Machine-learning estimates, not calculations

We ran surrogate r2SCAN+rVV10 on Fdd2 PdF4(010) on P4/nmm AgLaOS(001) and found that its work of separation is 1.75 J/m².

When pyrite-type PdSb₂(111)/413 MAX phase AlTi₄N₃(0001) is calculated with surrogate r2SCAN+rVV10, the work of separation is 3.46 J/m².

We ran surrogate r2SCAN+rVV10 on P4/mmm CuAu(001) on P-3m1 Ge2Sb2Te5(0001) (remark: this method failed a lab check: work of separation) and found that its work of separation is 1.39 J/m².

When hexagonal YB₂(112̄0)/face-centered cubic Pd(111) is calculated with surrogate r2SCAN+rVV10, the work of separation is 4.1 J/m².

We ran surrogate r2SCAN+rVV10 on Na(110) deposited on KBr(001) (remark: this method failed a lab check: a work of adhesion's change between two substrates) and found that its work of separation is 0.16 J/m².

When tetragonal InBi(102)/β-Ta₂N(101̄0) is calculated with surrogate r2SCAN+rVV10, the work of separation is 2.04 J/m².

When pyrochlore Bi₂Ir₂O₇(100)/tetragonal BaHI(001) is calculated with surrogate r2SCAN+rVV10 (remark: this method failed a lab check: work of separation), the work of separation is 0.26 J/m².

When hexagonal Nb₂GaC(0001)/face-centered cubic Pd(100) is calculated with surrogate r2SCAN+rVV10, the work of separation is 5.53 J/m².

When Na(110) deposited on Zr-terminated Zr₂SnC(0001) is calculated with surrogate r2SCAN+rVV10 (remark: this method has passed no lab check, and failed one on pairs that react), the work of separation is 1.26 J/m².

We ran surrogate r2SCAN+rVV10 on orthorhombic FeAl₆(100)/cubic perovskite RbCaF₃(110) (remark: this method failed a lab check: work of separation) and found that its work of separation is 1 J/m².

We ran surrogate r2SCAN+rVV10 on face-centered cubic Pb(110)/MgCu2-type YNi₂(111) and found that its work of separation is 2.35 J/m².

We ran surrogate r2SCAN+rVV10 on face-centered cubic Au(111)/hexagonal Cr₂AlC(0001) and found that its work of separation is 3.8 J/m².

We ran surrogate r2SCAN+rVV10 on Bi(0001) on Mo5Si3(101) (W5Si3 structure) (remark: this method has passed no lab check, and failed one on pairs that react) and found that its work of separation is 1.75 J/m².

When inverse perovskite K₃AuO(100)/orthorhombic GeAsSe(001) is calculated with surrogate r2SCAN+rVV10, the work of separation is 0.47 J/m².

We ran surrogate r2SCAN+rVV10 on hexagonal Ti₂AlC(0001)/rhombohedral B₁₃C₂(0001) and found that its work of separation is 4.66 J/m².

When face-centered cubic Pt(110)/face-centered cubic Rh(111) is calculated with surrogate r2SCAN+rVV10, the work of separation is 4.13 J/m².